ML estimates for real and hypothetical materials (not calculations).

Sc2AlSb in Cmcm
functional: ML-r²SCAN
Young modulus: 108 GPa